| Crystal | Symmetry | Theory | Shear sound velocity [km s⁻¹] |
|---|---|---|---|
| Ti2TaB6 | P6/mmm | ML-r²SCAN | 5.89 |
| Nd₂Zn₆Si₃ | P6̄2m | ML-r²SCAN | 3.18 |
| In₃Sn | Pm3̄n | ML-r²SCAN | 0.960 |
| Nb₃Ru₃Ga₂S | P31m | ML-r²SCAN | 3.18 |
| Sm3MnSiC3S9 | P-1 | ML-r²SCAN | 2.50 |
| ZrNiBi | Cm | ML-r²SCAN | 2.15 |
| Zr₁₂Mo₄Se₄S₂₁O₇ | R3m | ML-r²SCAN+rVV10 | 2.49 |
| Cr₈ZnFe₃ | P4/mmm | ML-r²SCAN | 3.80 |
| TiMg2W5 | I4/mmm | ML-r²SCAN | 2.47 |
| ZnInAg3 | I4mm | ML-r²SCAN | 1.38 |
| TlAl₂N₂ | P3m1 | ML-r²SCAN | 2.70 |
| Sr6IrRhN6 | Cmcm | ML-r²SCAN | 2.67 |
| Sr₃Au₄In₇ | C2/m | ML-r²SCAN | 1.68 |
| FeCo₃Cu₄ | Pm | ML-r²SCAN | 2.77 |
| Y₆Ca₂₃Sb | I4/mmm | ML-r²SCAN | 2.35 |
| Nb₂Ru₆B | Immm | ML-r²SCAN | 3.65 |
| FeAl8 | I4/mmm | ML-r²SCAN | 3.58 |
| W₅Sb₄ | I4/m | ML-r²SCAN | 2.16 |
| LaAuOSe | P2₁ | ML-r²SCAN | 1.54 |
| Mn₂Ta₂O₇ | Pbcm | ML-r²SCAN+U | 3.00 |
| Mg₂CoSn | P6₃/mmc | ML-r²SCAN | 2.99 |
| AgTa₄S₈ | F4̄3m | ML-r²SCAN | 2.04 |
| SrY2CoRh2O10 | P21/m | ML-r²SCAN+U | 3.59 |
| HoAm2Rh6O12 | I41/a | ML-r²SCAN | 2.52 |
| Nb₂CuGe₄Au₄ | P3̄ | ML-r²SCAN | 1.88 |
| Ba₄Zr₃TiSe₆O₆ | P1̄ | ML-r²SCAN | 2.61 |
| Hf2SiNiPt2Al3 | Amm2 | ML-r²SCAN | 2.83 |
| CdSe | Cmcm | ML-r²SCAN+rVV10 | 1.72 |
| Sr₂AuN | R3̄m | ML-r²SCAN+rVV10 | 1.97 |
| Tm2O2(GeN2) | P-3m1 | ML-r²SCAN | 3.09 |
| Ca₃MgSi₃NiAg₄Pd₈ | I4mm | ML-r²SCAN | 2.15 |
| Zr₂Ni₃Ge₄ | Cmce | ML-r²SCAN | 3.08 |